Crystal	Space group	Theory	Solar absorptivity of the opaque material [%]
La₄AlSi₃Pd₃Au	P1	ML-r2SCAN	48